{"compound": "(110) CdZnSbAs surface", "space_group": "#29", "method": "ML-r2SCAN+rVV10", "ionization potential (IP) [eV]": 4.63}
{"compound": "MgAg on AlGaN2 (0001)", "method": "ML-r2SCAN with HSE06 band edges", "remark": "this method failed a lab check", "n-type Schottky barrier [eV]": 1.82}
{"compound": "P63/mmc V2AlC(0001) on Fm-3m KH(100)", "method": "ML-r2SCAN+rVV10 with HSE06 band edges", "remark": "this method failed a lab check", "n-type Schottky barrier [eV]": 0.64}
{"compound": "PbZr0.5Ge0.5O3/NaNbO3, (001) orientation, at the in-plane lattice constant of KNbO3", "method": "an ML model of a dielectric-dependent hybrid + SOC", "remark": "this method failed a lab check", "band offset VBM(PbZr0.5Ge0.5O3) − VBM(NaNbO3) [eV]": 0.66}
{"compound": "ScSbS3", "space_group": "#160", "method": "ML-GW (G0W0 from r2SCAN)", "predicted E_gap [eV]": 1.97}
{"compound": "KPrSe4", "space_group": "#125", "method": "ML-HSE06", "remark": "4f levels left out", "predicted E_gap [eV]": 1.37}
{"compound": "Ca4Mn3ZnTe2O12", "space_group": "Pmm2", "method": "ML-HSE06", "predicted E_gap [eV]": 2.14}
{"compound": "RuTe2 (100)/trigonal SiO2 (10-10)", "method": "ML-r2SCAN+rVV10 with HSE06 band edges", "band offset VBM(RuTe2) − VBM(SiO2) [eV]": 3.04}
{"compound": "Ti3SiC2 on AlAs (001)", "method": "ML-r²SCAN", "energy per unit interface area [J m-2]": -0.43}
{"compound": "Tl2WO4", "space_group": "#5", "method": "ML-r2SCAN+rVV10", "mh* [m_e]": 1.95}
{"compound": "Mo5Si3 (110)/PrCuS2 (001)", "method": "ML-r2SCAN+rVV10", "remark": "this method failed a lab check", "W_sep [J m-2]": 2.01}
{"compound": "1L HfSe2 contacted by ZrSiS", "method": "ML-r2SCAN+rVV10", "unrelaxed work of separation W_sep [J m-2]": 0.27}
{"compound": "(110) SrIrTa2O8 surface", "space_group": "#113", "method": "ML-RPBE", "adsorption energy of atomic hydrogen at the GGA-RPBE level [eV]": -1.19}
{"compound": "TlCuZn14Se16", "space_group": "#121", "method": "ML-r²SCAN", "ion-clamped dielectric constant (r²SCAN)": 7.45}
{"compound": "CdTe (110)/CaCN2 (11-20)", "method": "ML-r2SCAN+rVV10 with HSE06 band edges", "band offset VBM(CdTe) − VBM(CaCN2) [eV]": 0.85}
{"compound": "amorphous Cu63Na24La13 oxide", "method": "ML-r2SCAN+rVV10", "remark": "a learned potential made the glass", "energy of formation ΔEf [eV/atom]": -1.60}
{"compound": "CdAl4P4S", "space_group": "#82", "system": "phosphorus vacancy", "method": "ML-DD-RSH-CAM", "remark": "further charges may be stable", "acceptor level (0/−) above Ev [eV]": 1.99}
{"compound": "Sb2Ir3CuGa4", "space_group": "#115", "method": "ML-r²SCAN", "bulk modulus B0 [GPa]": 145}
{"compound": "Mg3Ta2V4Ge3O22", "space_group": "P-1", "method": "ML-r2SCAN+U and HSE06", "static dielectric constant": 26.5}
{"compound": "Ag3Ga3SnSe8", "space_group": "P-4", "method": "ML-r2SCAN and r2SCAN+rVV10", "ε∞": 7.65}
{"compound": "Mg3Nb on an a-HfO2 substrate, with 2 interfacial O atoms per nm²", "method": "ML-r²SCAN", "remark": "a learned potential made the glass", "unrelaxed work of separation [J m-2]": 2.57}
{"compound": "K0.5Na0.5Ta0.5Nb0.5O3/Sr0.5Pb0.5TiO3, (001) orientation, at the in-plane lattice constant of SrTi0.25Ge0.75O3", "method": "an ML model of a dielectric-dependent hybrid + SOC", "remark": "this method failed a lab check", "band offset CBM(Sr0.5Pb0.5TiO3) − CBM(K0.5Na0.5Ta0.5Nb0.5O3) [eV]": 0.25}
{"compound": "La3Si2O", "space_group": "P-1", "system": "(100) surface", "method": "ML-r2SCAN+rVV10", "work function φ [eV]": 2.27}
{"compound": "TmLuOF4", "space_group": "#140", "method": "ML-r²SCAN", "modulus of rigidity (G) [GPa]": 60}
{"compound": "Pd6AuIn2", "space_group": "#12", "method": "ML-r²SCAN", "modulus of rigidity (G) [GPa]": 42.2}
{"compound": "CoZr on an a-HfO2 substrate, with 4.5 interfacial O atoms per nm²", "method": "ML-r²SCAN", "remark": "a learned potential made the glass", "unrelaxed work of separation [J m-2]": 3.60}
{"compound": "CaFeScO4", "space_group": "#74", "method": "ML-r2SCAN+U", "remark": "without LO-TO splitting", "highest Γ-point phonon frequency [1/cm]": 653}
{"compound": "amorphous Y-Si-O-N (cation ratio Y:Si = 56:44, N/(N+O) = 0.14)", "method": "ML-r2SCAN+rVV10", "remark": "a learned potential made the glass", "energy of formation ΔEf [eV/atom]": -3.22}
{"compound": "BaY2O4", "space_group": "C2/m", "system": "interstitial Y, in the growth that favours it most", "method": "ML-r2SCAN+rVV10 with HSE06 band edges", "remark": "further charges may be stable", "formation energy for EF in the middle of the band gap [eV]": 0.47}
{"compound": "β-Al0.5In0.25Ga1.25O3/β-Al0.5Ga1.5O3 on β-AlGaO3(010)", "method": "an ML model of a dielectric-dependent hybrid + SOC", "remark": "this method failed a lab check", "band offset CBM(β-Al0.5Ga1.5O3) − CBM(β-Al0.5In0.25Ga1.25O3) [eV]": 0.33}
{"compound": "YAlO3 (110)/GdTaO4 (001)", "method": "ML-r2SCAN+rVV10", "remark": "this method failed a lab check", "W_sep [J m-2]": 2.03}
{"compound": "(112) ZnCdAg4Pb2O8 surface", "space_group": "#115", "method": "ML-PBEsol", "work function φ [eV]": 5.49}